Estimates for ideal, clean interfaces

estimated r2SCAN+rVV10 gives TaN(10-11) [P-62m] with a Hf5Si3(10-11) [P6_3/mcm] overlayer a work of interfacial separation of 3.29 J/m^2.
estimated r2SCAN+rVV10 predicts that V5Si3(100) [I4/mcm] with a Ni3Se2(10-11) [R32] overlayer has a work of interfacial separation of 3.01 J/m^2.
estimated r2SCAN+rVV10 gives ZnP2(001) [P4_32_12] with a Ni3Ge(110) [Pm-3m] overlayer (remark: this method failed a lab check: work of separation) a work of interfacial separation of 2.83 J/m^2.
estimated r2SCAN+rVV10 predicts that MgBr2(0001) [P-3m1] with a Nb4O5(100) [P4_2/nmc] overlayer (remark: this method failed a lab check: work of separation) has a work of interfacial separation of 0.54 J/m^2.
estimated r2SCAN+rVV10 predicts that TaSi2(10-10) [P6_422] with a CaAg(001) [Cmcm] overlayer has a work of interfacial separation of 2.12 J/m^2.
estimated r2SCAN+rVV10 gives La4Ti3O12(0001) [R-3] with a Ba3V2O8(0001) [R-3m] overlayer a work of interfacial separation of 1.5 J/m^2.
estimated r2SCAN+rVV10 predicts that KH(110) [Fm-3m] with an Al2O3(100) [C2/m] overlayer has a work of interfacial separation of 0.86 J/m^2.
estimated r2SCAN+rVV10 predicts that Al(100) [Fm-3m] with a PdGe(011) [Pnma] overlayer has a work of interfacial separation of 1.88 J/m^2.
estimated r2SCAN+rVV10 predicts that P63/mmc Pr(0001) on I4/mcm W5Si3(110) has a work of interfacial separation of 3.21 J/m^2.
estimated r2SCAN+rVV10 predicts that NdScO3(100) [Pnma] with a GdTaO4(001) [P2/c] overlayer has a work of interfacial separation of 2.07 J/m^2.
estimated r2SCAN+rVV10 gives I41/a CaZnF4(001) on Fd-3m Si(110) a work of interfacial separation of 1.18 J/m^2.
estimated r2SCAN+rVV10 gives Cr3C2(001) [Pnma] with a Tc(0001) [P6_3/mmc] overlayer a work of interfacial separation of 5.05 J/m^2.
estimated r2SCAN+rVV10 predicts that I4/mcm TiSb2(112) on P-4m2 Ga2AsP(100) [zincblende (110)] (remark: this method failed a lab check: work of separation) has a work of interfacial separation of 1.35 J/m^2.
estimated r2SCAN+rVV10 predicts that TaN(100) [Fm-3m] with a Nb2AlC(0001) [P6_3/mmc] overlayer has a work of interfacial separation of 3.95 J/m^2.
estimated r2SCAN+rVV10 predicts that LaSn3(110) [Pm-3m] with a ScPt(110) [Pm-3m] overlayer has a work of interfacial separation of 2.05 J/m^2.
estimated r2SCAN+rVV10 gives Li2O(111) [Fm-3m] with a ZrB2(10-11) [P6/mmm] overlayer (remark: this method failed a lab check: work of separation) a work of interfacial separation of 0.98 J/m^2.
estimated r2SCAN+rVV10 gives a Ca(001) coating on BN(110) (zinc blende structure) (remark: this method failed its lab check) a work of separation (WoS) of 1.42 J/m^2.
estimated r2SCAN+rVV10 gives a Sr(111) coating on ReB2(11−20) (rhenium diboride type) (remark: this method has passed no lab check, and failed one on pairs that react) a work of separation (WoS) of 2.58 J/m^2.
estimated r2SCAN+rVV10 gives Fm-3m ZrC(100) on Fm-3m SrS(100) (remark: this method failed a lab check: work of separation) a work of interfacial separation of 0.61 J/m^2.
estimated r2SCAN+rVV10 predicts that Fd-3m Y2Ti2O7(110) on Fm-3m SrF2(110) has a work of interfacial separation of 0.77 J/m^2.
estimated r2SCAN+rVV10 predicts that an Ag(001) coating on MgGa2O4(001) (spinel type) (remark: this method failed a lab check: a work of adhesion's change between two substrates) has a work of separation (WoS) of 0.82 J/m^2.
estimated r2SCAN+rVV10 predicts that Ba3As2O8(0001) [R-3m] with a Rb2Se(111) [Fm-3m] overlayer has a work of interfacial separation of 0.79 J/m^2.
estimated r2SCAN+rVV10 predicts that P63mc CuI(10-10) on Pmn21 Cu2ZnSiS4(010) has a work of interfacial separation of 0.25 J/m^2.
estimated r2SCAN+rVV10 gives Au(100) [Fm-3m] with a Hf2Ge(112) [I4/mcm] overlayer a work of interfacial separation of 3.8 J/m^2.
estimated r2SCAN+rVV10 gives Nb3Sn(111) [Pm-3n] with a La(0001) [P6_3/mmc] overlayer a work of interfacial separation of 2.72 J/m^2.
estimated r2SCAN+rVV10 predicts that a La(001) coating on Li2O(110) (antifluorite type) (remark: this method failed a lab check: a work of adhesion's change between two substrates) has a work of separation (WoS) of 0.9 J/m^2.
estimated r2SCAN+rVV10 gives Bi(01-12) [R-3m] with an In(101) [I4/mmm] overlayer a work of interfacial separation of 0.75 J/m^2.
estimated r2SCAN+rVV10 predicts that Ag4SiO4(111) [P4_2/n] with a WC(10-10) [P-6m2] overlayer (remark: this method failed a lab check: work of separation) has a work of interfacial separation of 1.48 J/m^2.
estimated r2SCAN+rVV10 gives Li2PdO2(001) [Immm] with an Al2O3(100) [C2/m] overlayer a work of interfacial separation of 1.11 J/m^2.
estimated r2SCAN+rVV10 predicts that SiC(110) [F-43m] with a FeNi(100) [P4/mmm] overlayer (remark: this method failed a lab check: work of separation) has a work of interfacial separation of 3.49 J/m^2.
estimated r2SCAN+rVV10 predicts that Nb5Te4(110) [I4/m] with a W(100) [Pm-3n] overlayer has a work of interfacial separation of 2.48 J/m^2.
estimated r2SCAN+rVV10 gives CaO(100) [Fm-3m] with a FePd(101) [P4/mmm] overlayer (remark: this method failed a lab check: work of separation) a work of interfacial separation of 0.91 J/m^2.